ML-DFT-r2SCAN predicts that PrHf₆N₉ (Cmcm, No. 63) has a m_h* (DOS) of 1.41 m_0.
ML-r2SCAN+U predicts that Rb₂BaU₂N₇ (I4/mmm, No. 139) has a m_h* (DOS) of 4.3 m_0.
ML-r2SCAN+U predicts that Ga2Mo4O11 (I-4m2) has a m_h* (DOS) of 8.9 m_0.
ML-r2SCAN+rVV10 predicts that CoBr₂Cl₈ (C2, No. 5) has a m_h* (DOS) of 5.1 m_0.
ML-r2SCAN+rVV10 predicts that C4H4ILiO5 (P21/c) has a m_h* (DOS) of 7.3 m_0.
ML-r2SCAN+rVV10 predicts that MgSi18Bi4P6Se (Pma2) has a m_h* (DOS) of 1.22 m_0.
ML-r2SCAN+rVV10 gives Co2Sn3Te3 (P21/c) a m_h* (DOS) of 0.70 m_0.
ML-r2SCAN+rVV10 gives K₂NaRhCl₆ (Fm-3m, No. 225) a m_h* (DOS) of 11.8 m_0.